Values estimated by a neural network for real and hypothetical materials (not simulated directly).

PdGe/GaN(000-1)
functional: ML-r²SCAN
interfacial energy γ: 1.6 J m⁻²

HgxMg1−xS (x = 0.3125)/ZnS1−xSex (x = 0.75) heterostructure, coherently strained to (110)-oriented Ge
functional: ML-HSE06 + SOC
remark: this method failed a lab check
barrier height for holes going from Hg0.3125Mg0.6875S to ZnS0.25Se0.75: -0.7 eV

ScGeSF5 [Imma]
functional: ML-HSE06
estimated energy gap: 3.5 eV

Cs2RuBr5Cl [I4mm]
functional: ML-r2SCAN+rVV10
effective mass of electrons: 12 mₑ